Values estimated by a neural network (not simulated directly)

1. Ba4La6Nb2O17 [I-4]: ML-HSE06 estimated band gap 1.5 eV
2. triclinic NH₄SmHP₃O₁₀ [P1̄]: ML-r2SCAN+rVV10 effective mass of electrons 0.5 m_e
3. amorphous SiO₂/HfO₂ with a dipole layer of B oxide (3.6×10¹⁴ cations/cm²): ML-r²SCAN (remark: a learned potential made the glass; this method failed a lab check; the HfO2 is largely crystalline) ΔVt -0.14 V
4. F-43m ZnS(110) on Pm-3m PbTiO3(100): ML-r2SCAN+rVV10 (remark: this method failed a lab check) work of separation per unit area 0.7 J m-2
5. Bi2CrSe4 [C2/m], (110) surface: ML-r2SCAN+rVV10 vacuum work function 4.4 eV
6. amorphous Cr55Li45 oxynitride with 73% N: ML-r2SCAN+rVV10 (remark: a learned potential made the glass) formation energy per atom -1.1 eV/atom
7. amorphous SiO₂/HfO₂ gate stack with 75% B–25% Ra oxide dipole layer: ML-r²SCAN (remark: a learned potential made the glass; this method failed a lab check; the HfO2 is largely crystalline) ΔVt -0.69 V
8. Ba3SnS5 [I4/mcm], In on Sn's site, in the growth that favours it most: ML-r2SCAN with HSE06 band edges (remark: further charges may be stable) formation energy ΔEf with the Fermi level at the center of the bandgap -0.4 eV
9. hexagonal CuBeAlSi₂S₇ [P6₁], (101̄0) facet, from the bulk band edges: ML-HSE06 E_vac − E_VBM 6.6 eV
10. trigonal Mg₉Si₂Te₁₂ [P3̄1m], (101̄2) facet: ML-r2SCAN+rVV10 surface energy σ 0.4 J m-2
11. (Ga₂O₃)₀.₃₂₆(ZnO)₀.₃₁₉(Ta₂O₅)₀.₁₂₃(SiO₂)₀.₂₃₂ glass: ML-r2SCAN+rVV10 (remark: a learned potential made the glass) tensile modulus 91 GPa
12. Zr₂Cu/β-Ga₂O₃(001) contact: ML-r2SCAN with HSE06 band edges (remark: this method failed a lab check) n-type SBH 0.0 eV
13. tetragonal ZrNi₂Ge₂ [I4/mmm]: ML-r²SCAN Drude plasma frequency 4.9 eV
14. Al6WO12 [R-3], (11-23) surface: ML-r²SCAN surface energy σ 1.5 J m-2
15. antimony(011̄2)–monolayer zirconium diselenide interface: ML-r2SCAN+rVV10 with HSE06 band edges (remark: this method failed a lab check) n-type SBH 0.2 eV
16. orthorhombic CsCa₆S₆Br₇ [P222]: ML-r²SCAN effective mass (holes) 3.0 m_e